ML-r2SCAN, against HSE06's band edges predicts that Ga incorporated on the Sc sublattice (Ga_Sc) in orthorhombic YScS₃ (Pnma) has a depth ΔE of the deepest defect level from the closer of E_c and E_v of 0.439 eV. ML-r2SCAN+rVV10, against HSE06's band edges predicts that C incorporated on the Se sublattice (C_Se) in orthorhombic ordered Mg₀.₅Zn₀.₅Se (Pmn2₁) has a depth ΔE of the deepest defect level from the closer of E_c and E_v of 1.09 eV. ML-r2SCAN, against HSE06's band edges gives Ge incorporated on the As sublattice (Ge_As) in orthorhombic BiAsO₃ (Pna2₁) a depth ΔE of the deepest defect level from the closer of E_c and E_v of 1.76 eV. ML-r2SCAN, against HSE06's band edges predicts that Sc incorporated on the Ti sublattice (Sc_Ti) in orthorhombic TiGeO₄ (Cmmm) has a depth ΔE of the deepest defect level from the closer of E_c and E_v of 0.431 eV. ML-r2SCAN+rVV10, against HSE06's band edges predicts that interstitial H (Hᵢ) in monoclinic ordered In₀.₁₂₅Al₀.₈₇₅Sb (C2) has a depth ΔE of the deepest defect level from the closer of E_c and E_v of 0.51 eV. ML-r2SCAN, against HSE06's band edges gives Ca on Bi's site in Bi2Al4O9 (Pbam) a depth ΔE of the deepest defect level from the closer of E_c and E_v of 0.91 eV. ML-r2SCAN+rVV10, against HSE06's band edges gives N incorporated on the O sublattice (N_O) in orthorhombic PbO (Pbcm) a depth ΔE of the deepest defect level from the closer of E_c and E_v of 1.14 eV. ML-r2SCAN, against HSE06's band edges predicts that Te incorporated on the O sublattice (Te_O) in Rh2O3(II)-type Al₂O₃ has a depth ΔE of the deepest defect level from the closer of E_c and E_v of 2.59 eV.